A fitted model's guesses (not calculations).

ML-r2SCAN+rVV10 run on Mo(110) on Pt2Si(100) (ThH2 structure) (remark: this method failed a lab check) finished: wetting angle = 75 deg
ML-r2SCAN+rVV10 run on Au(001)/NiGe(210) stack (remark: this method failed a lab check) finished: wetting angle = 52 deg
ML-r2SCAN+rVV10 run on Al(001)/CaWO4(001) stack (remark: this method failed a lab check) finished: wetting angle = 121 deg
ML-r2SCAN+rVV10 run on Pd(001)/K-terminated KMgF3(001) stack (remark: this method failed a lab check) finished: wetting angle = 142 deg
ML-r2SCAN+rVV10 run on Ag(111)/Ta2C(01−12) stack (remark: this method failed a lab check) finished: wetting angle = 1 deg
ML-r2SCAN+rVV10 run on Nb(110)/CoSi(110) stack (remark: this method failed a lab check) finished: wetting angle = 49 deg
ML-r2SCAN+rVV10 run on Pb(111)/Mg2SiO4(100) stack (remark: this method failed a lab check) finished: wetting angle = 78 deg
ML-r2SCAN+rVV10 run on K(110) on HfO2(100) (polar orthorhombic hafnia structure) (remark: this method failed a lab check) finished: wetting angle = 0 deg
ML-r2SCAN+rVV10 run on Na(110) on TaC(001) (rock salt structure) (remark: this method failed a lab check) finished: wetting angle = 0 deg
ML-r2SCAN+rVV10 run on Ni(001)/TiSi(210) stack (remark: this method failed a lab check) finished: wetting angle = 62 deg
ML-r2SCAN+rVV10 run on TiAl(101)/β-silicon nitride-structured Si3N4(10−10) stack (remark: this method failed a lab check) finished: wetting angle = 61 deg
ML-r2SCAN+rVV10 run on Pd(001) on ZnO(10−10) (wurtzite structure) (remark: this method failed a lab check) finished: wetting angle = 98 deg